Ag4SiSe4 (I-4) / ML-r2SCAN+rVV10 (remark: without LO-TO splitting) / highest Γ-point phonon frequency 415 1/cm
Ca3Sn5PCl5 (R-3m), neutral vacant chlorine site (Va_{Cl}), in the chlorine-rich limit / ML-r2SCAN+rVV10 / energy of formation 4.45 eV